compound, symmetry, theory, high-frequency dielectric constant
americium bismuth oxide (AmBiO₄), "C2/c, no. 15", ML-HSE06, 6.3
Sr₂CdZnO₂Se₂, "P3m1, no. 156", ML-HSE06, 4.7